Surrogate-model predictions for real and hypothetical materials (not simulated directly).

amorphous Ba2B2O5 on top of GaN; ML-r2SCAN with hybrid band edges (remark: a learned potential made the glass; this method failed a lab check); conduction-band edge of Ba2B2O5 above that of GaN 1.99 eV
amorphous Hf0.6Zr0.4O2 on GaN; ML-r2SCAN with hybrid band edges (remark: a learned potential made the glass; this method failed a lab check); conduction-band edge of Hf0.6Zr0.4O2 above that of GaN 1.61 eV
amorphous La0.9Sc0.1O1.5 on top of GaN; ML-r2SCAN with hybrid band edges (remark: a learned potential made the glass; this method failed a lab check); conduction-band edge of La0.9Sc0.1O1.5 above that of GaN 1.72 eV
amorphous Ti0.9B0.1O1.95 on top of GaN; ML-r2SCAN with hybrid band edges (remark: a learned potential made the glass; this method failed a lab check); conduction-band edge of Ti0.9B0.1O1.95 above that of GaN 0.68 eV
amorphous Ge0.9Ho0.1O1.95 on top of GaN; ML-r2SCAN with hybrid band edges (remark: a learned potential made the glass; this method failed a lab check; 4f levels left out); conduction-band edge of Ge0.9Ho0.1O1.95 above that of GaN 1.00 eV
amorphous Hf0.6Tb0.4O1.8 on top of InP; ML-r2SCAN with hybrid band edges (remark: a learned potential made the glass; this method failed a lab check; 4f levels left out); conduction-band edge of Hf0.6Tb0.4O1.8 above that of InP 2.61 eV
amorphous SnO on top of Ge; ML-r2SCAN with hybrid band edges (remark: a learned potential made the glass; this method failed a lab check); conduction-band edge of SnO above that of Ge 1.45 eV
amorphous Si0.7Ga0.3O1.85 on top of monolayer WSe2; ML-r2SCAN with hybrid band edges (remark: a learned potential made the glass; this method failed a lab check); conduction-band edge of Si0.7Ga0.3O1.85 above that of WSe2 1.00 eV